Estimates, from a fitted model

Table. ML-estimated bandgap [eV].
Pt0.99S0.01Se2: 0.9
Pt0.582Sn0.388S2: 1.4
Bi1.99Al0.01Se3: 0.35
Cs2AgBiBr1.81I4.19: 2.0
Sc6Mn4Zn9Sn2S26: 1.9
Eu(LaSe2)2: 1.4
orthorhombic CoInS (Pca21, orthorhombic): 0.50
Na4Al4Ge19: 0.77
Li2Zn2Si2O7: 5.6
orthorhombic Sr3Yb2(AsS4)4 (Pbcn, orthorhombic): 1.9
Pb0.92Ag0.08Se: 0.34
C4.6N0.4H4O2: 2.9
SmH0.05Cl0.95O: 4.7
KCeCdSe3: 2.3
Cs2ZnSnS4: 3.1
Rb2MoSe4 (Pnma): 1.8